Estimates, from a fitted model

# ML-estimated enthalpy of formation [eV atom⁻¹]; ML-estimated Debye temperature θ_D [K]
Pb3PdNa2F12: -2.3, 230
HgRb4F6: -2.5, 180
Ba0.34Pb0.66S: -1.2, 200
LiH2BrS: -0.8, 220
Eu9W7O29: -2.9, 330
V0.388Li0.582Sb2: -0.25, 200
Ir0.78Mg0.22O2: -1.1, 450
ZrNi0.0748N0.8602: -1.8, 540
Ba2S3O10: -2.3, 280
Ga2Li2Cl2O5: -1.7, 360
In13Cs: -0.09, 130
PbSr0.95Cu0.05O3: -1.9, 350
MoPtO4: -1.4, 330
SiAg2Cl6: -1.1, 150
In2Nb (Pnnm, #58): -0.12, 270
TiY: -0.04, 280
Ni2Co: -0.03, 460
Mn2Nd (Fd-3m): -0.04, 230
Rh2Pt3: 0.00, 330
HgYb2O4: -2.8, 290
SrMgSi2O6: -3.3, 590
ErH6NP2Se6: -0.46, 190
AsPt: -0.43, 200
praseodymium borate (PrBO3) (Pnma, #62): -3.4, 470